Estimated by a model fitted to DFT

With surrogate r2SCAN+rVV10, we obtain for Fm-3m ZrN(100) on R-3m KErTe2(0001) (remark: this method failed a lab check: work of separation) an ideal work of separation (W_sep) of 0.23 J/m^2.